Properties predicted by machine learning for known or invented materials (not first-principles results).

Calculations on a magnesium dopant on a barium site (Mg_Ba) in triclinic Ba3In6S8O4 (P1) (growth conditions most conducive to defect formation) with ML-r²SCAN with HSE06 band edges (remark: further charges may be stable) yield a defect formation energy with E_F halfway between the VBM and CBM of 1.30 eV. Calculations on a bromine dopant on a tellurium site (Br_Te) in cubic Ca3GeTe (Pm-3m) with an ML model of the study of a defect (r²SCAN, against HSE06's band edges) (remark: further charges may be stable) yield a defect formation energy (DFE) with E_F at the center of the band gap, under defect-favoring growth conditions of 0.33 eV. With ML-r²SCAN with HSE06 band edges, we obtain for Cl on O's site in BaAl2O4 (P63) (in the growth that favours it most) (remark: further charges may be stable) a defect formation energy with E_F halfway between the VBM and CBM of 1.09 eV. Calculations on a magnesium dopant on a titanium site (Mg_Ti) in tetragonal Ba3SrTi4O12 (I4mm) with an ML model of the study of a defect (r²SCAN, against HSE06's band edges, with one trapped carrier's self-interaction removed) (remark: further charges may be stable) yield a defect formation energy (DFE) with E_F at the center of the band gap, under defect-favoring growth conditions of -0.23 eV. With an ML model of the study of a defect (r²SCAN+rVV10, against HSE06's band edges, with one trapped carrier's self-interaction removed), we obtain for a rhodium dopant on a silicon site (Rh_Si) in monoclinic Mg2SnSiN4 (Pc) (remark: further charges may be stable) a defect formation energy (DFE) with E_F at the center of the band gap, under defect-favoring growth conditions of 4.83 eV. Calculations on a silicon antisite on the beryllium site (Si_Be) in tetragonal Be2GeSiP4 (I-4) (growth conditions most conducive to defect formation) with ML-r²SCAN with HSE06 band edges (remark: further charges may be stable) yield a defect formation energy with E_F halfway between the VBM and CBM of 0.56 eV. Calculations on a bromine interstitial (Br_i) in orthorhombic Ca2LuInSe4 (Cmmm) with an ML model of the study of a defect (r²SCAN, against HSE06's band edges) (remark: further charges may be stable) yield a defect formation energy (DFE) with E_F at the center of the band gap, under defect-favoring growth conditions of 2.29 eV. Calculations on a boron dopant on an arsenic site (B_As) in orthorhombic In4As3P (Pmm2) (growth conditions most conducive to defect formation) with ML-r²SCAN+rVV10 with HSE06 band edges (remark: further charges may be stable) yield a defect formation energy with E_F halfway between the VBM and CBM of 2.86 eV. With an ML model of the study of a defect (r²SCAN, against HSE06's band edges), we obtain for a hydrogen interstitial (H_i) in tetragonal AgHg2BSe4 (I-4) (remark: further charges may be stable) a defect formation energy (DFE) with E_F at the center of the band gap, under defect-favoring growth conditions of 0.93 eV. With ML-r²SCAN with HSE06 band edges, we obtain for interstitial oxygen (O_i) in orthorhombic CaGa2O4 (Pna2_1) (growth conditions most conducive to defect formation) (remark: further charges may be stable) a defect formation energy with E_F halfway between the VBM and CBM of 2.27 eV. With ML-r²SCAN with HSE06 band edges, we obtain for interstitial yttrium (Y_i) in CaFe2O4-type SrY2O4 (growth conditions most conducive to defect formation) (remark: further charges may be stable) a defect formation energy with E_F halfway between the VBM and CBM of 2.03 eV. With ML-r²SCAN with HSE06 band edges, we obtain for a beryllium dopant on a molybdenum site (Be_Mo) in orthorhombic BiNbMo4O16 (Pma2) (growth conditions most conducive to defect formation) (remark: further charges may be stable) a defect formation energy with E_F halfway between the VBM and CBM of 4.16 eV. Calculations on a silicon dopant on an aluminum site (Si_Al) in monoclinic GaAl7N8 (Cm) with an ML model of the study of a defect (r²SCAN, against HSE06's band edges) (remark: further charges may be stable) yield a defect formation energy (DFE) with E_F at the center of the band gap, under defect-favoring growth conditions of -0.13 eV. With ML-r²SCAN with HSE06 band edges, we obtain for interstitial nitrogen (N_i) in monoclinic GaSc3N4 (Pm) (growth conditions most conducive to defect formation) (remark: further charges may be stable) a defect formation energy with E_F halfway between the VBM and CBM of 3.32 eV. With ML-r²SCAN with HSE06 band edges, we obtain for interstitial O in Sr2TiGe2O8 (P4bm) (in the growth that favours it most) (remark: further charges may be stable) a defect formation energy with E_F halfway between the VBM and CBM of 1.94 eV. With ML-r²SCAN+rVV10 with HSE06 band edges, we obtain for F vacancy in CoTcPb2F12 (C2/m) (in the growth that favours it most) (remark: further charges may be stable) a defect formation energy with E_F halfway between the VBM and CBM of 0.38 eV. Calculations on a selenium antisite on the scandium site (Se_Sc) in rhombohedral LaY2ScSe6 (R3) (growth conditions most conducive to defect formation) with ML-r²SCAN with HSE06 band edges (remark: further charges may be stable) yield a defect formation energy with E_F halfway between the VBM and CBM of 1.32 eV. Calculations on a lithium interstitial (Li_i) in triclinic CsLaY6IrO14 (P-1) (growth conditions most conducive to defect formation) with ML-r²SCAN with HSE06 band edges (remark: further charges may be stable) yield a defect formation energy with E_F halfway between the VBM and CBM of 0.23 eV. With ML-r²SCAN with HSE06 band edges, we obtain for N on O's site in Ca2PtPbO6 (P21/c) (in the growth that favours it most) (remark: further charges may be stable) a defect formation energy with E_F halfway between the VBM and CBM of 4.55 eV. Calculations on interstitial H in Cu2MgSnTe4 (I-4) with an ML model of the study of a defect (r²SCAN, against HSE06's band edges) (remark: further charges may be stable) yield a defect formation energy (DFE) with E_F at the center of the band gap, under defect-favoring growth conditions of 1.68 eV. Calculations on Sc vacancy in ScHfPt2SnBi (P-4m2) (in the growth that favours it most) with ML-r²SCAN with HSE06 band edges (remark: further charges may be stable) yield a defect formation energy with E_F halfway between the VBM and CBM of 1.36 eV. Calculations on interstitial indium (In_i) in tetragonal AgInS2 (I-42d) (growth conditions most conducive to defect formation) with ML-r²SCAN with HSE06 band edges (remark: further charges may be stable) yield a defect formation energy with E_F halfway between the VBM and CBM of 2.21 eV. With ML-r²SCAN with HSE06 band edges, we obtain for an oxygen dopant on an antimony site (O_Sb) in orthorhombic PtSiSb (Pbca) (growth conditions most conducive to defect formation) (remark: further charges may be stable) a defect formation energy with E_F halfway between the VBM and CBM of 4.20 eV. Calculations on an iridium dopant on an indium site (Ir_In) in orthorhombic InVO4 (growth conditions most conducive to defect formation) with ML-r²SCAN with HSE06 band edges (remark: further charges may be stable) yield a defect formation energy with E_F halfway between the VBM and CBM of 0.79 eV. Calculations on a silicon dopant on an oxygen site (Si_O) in rhombohedral Bi3ScO6 (R-3) with an ML model of the study of a defect (r²SCAN, against HSE06's band edges) (remark: further charges may be stable) yield a defect formation energy (DFE) with E_F at the center of the band gap, under defect-favoring growth conditions of 5.50 eV. With ML-r²SCAN with HSE06 band edges, we obtain for an indium dopant on a mercury site (In_Hg) in orthorhombic Mg2HgS3 (Fdd2) (growth conditions most conducive to defect formation) (remark: further charges may be stable) a defect formation energy with E_F halfway between the VBM and CBM of -0.33 eV. With an ML model of the study of a defect (r²SCAN, against HSE06's band edges, with one trapped carrier's self-interaction removed), we obtain for an iridium dopant on a mercury site (Ir_Hg) in tetragonal CuMg4Hg12Be2AlTe20 (I-4) (remark: further charges may be stable) a defect formation energy (DFE) with E_F at the center of the band gap, under defect-favoring growth conditions of 2.19 eV. Calculations on an aluminum dopant on a tin site (Al_Sn) in orthorhombic SrSnO3 (Pnma) (growth conditions most conducive to defect formation) with ML-r²SCAN with HSE06 band edges (remark: further charges may be stable) yield a defect formation energy with E_F halfway between the VBM and CBM of 1.08 eV. With ML-r²SCAN with HSE06 band edges, we obtain for Sc on In's site in CuIn2ScS4 (I-42m) (in the growth that favours it most) (remark: further charges may be stable) a defect formation energy with E_F halfway between the VBM and CBM of 0.89 eV. With ML-r²SCAN+rVV10 with HSE06 band edges, we obtain for interstitial selenium (Se_i) in orthorhombic Sc2Se3 (Pnma) (growth conditions most conducive to defect formation) (remark: further charges may be stable) a defect formation energy with E_F halfway between the VBM and CBM of 1.82 eV. With ML-r²SCAN with HSE06 band edges, we obtain for an oxygen vacancy (V_O) in orthorhombic MgGeO3 (Cmcm) (growth conditions most conducive to defect formation) (remark: further charges may be stable) a defect formation energy with E_F halfway between the VBM and CBM of 0.85 eV. Calculations on a silicon dopant on a boron site (Si_B) in cubic InB3As4 (P-43m) with an ML model of the study of a defect (r²SCAN, against HSE06's band edges) (remark: further charges may be stable) yield a defect formation energy (DFE) with E_F at the center of the band gap, under defect-favoring growth conditions of 1.27 eV.